Machine-learning estimates, not calculations

{"compound": "trigonal Ag2BaS2(10-11)/cubic lead sulfide (100) stack", "method": "ML-r2SCAN+rVV10", "work of separation [J/m²]": 0.66}
{"compound": "hexagonal lead iodide (0001) [4H polytype]/NaCl-type potassium hydride (110) stack", "method": "ML-r2SCAN+rVV10", "work of separation [J/m²]": 0.2}
{"compound": "I-43d Cu15Si4(110) on P6222 NbSi2(10-10)", "method": "ML-r2SCAN+rVV10", "work of separation [J/m²]": 3.57}
{"compound": "α-V3S(110)/orthorhombic phosphorus(010) stack", "method": "ML-r2SCAN+rVV10", "remark": "this method failed a lab check: work of separation", "work of separation [J/m²]": 1.87}
{"compound": "titanium disilicide (111) [Fddd]/cubic indium antimonide (110) stack", "method": "ML-r2SCAN+rVV10", "remark": "this method failed a lab check: work of separation", "work of separation [J/m²]": 0.93}
{"compound": "Pm-3m VRh3(100) on I41/amd ThCl4(001)", "method": "ML-r2SCAN+rVV10", "remark": "this method failed a lab check: work of separation", "work of separation [J/m²]": 1.24}
{"compound": "monoclinic molybdenum ditelluride (001)/Nowotny–Juza lithium zinc phosphide (110) stack", "method": "ML-r2SCAN+rVV10", "remark": "this method failed a lab check: work of separation", "work of separation [J/m²]": 0.33}
{"compound": "spinel magnesium scandium sulfide (110)/monoclinic Cu2SiSe3(010) stack", "method": "ML-r2SCAN+rVV10", "work of separation [J/m²]": 0.67}
{"compound": "cubic rubidium auride oxide (110)/bixbyite gadolinium oxide (110) stack", "method": "ML-r2SCAN+rVV10", "work of separation [J/m²]": 1.64}
{"compound": "cubic ZrMo2(100)/cubic cobalt disilicide (110) stack", "method": "ML-r2SCAN+rVV10", "work of separation [J/m²]": 4.59}
{"compound": "cubic titanium carbide (100)/β-Co(100) stack", "method": "ML-r2SCAN+rVV10", "work of separation [J/m²]": 3.52}
{"compound": "cubic ZrIr3(111)/rhombohedral antimony(0001) stack", "method": "ML-r2SCAN+rVV10", "work of separation [J/m²]": 2.19}
{"compound": "TiN(001) on Na2O(110) (antifluorite structure)", "method": "ML-r2SCAN+rVV10", "remark": "this method failed a lab check: a work of adhesion's change between two substrates", "work of separation [J/m²]": 1.14}
{"compound": "low-BaSi2O5(100)/rhombohedral Bi4Te3(10-14) stack", "method": "ML-r2SCAN+rVV10", "work of separation [J/m²]": 0.34}
{"compound": "body-centered cubic lithium(110)/orthorhombic IrGe(011) stack", "method": "ML-r2SCAN+rVV10", "work of separation [J/m²]": 2.58}
{"compound": "trigonal Mg3Nb6O11(01-12)/orthorhombic zinc orthostannate (001) [spinel (100)] stack", "method": "ML-r2SCAN+rVV10", "work of separation [J/m²]": 2.08}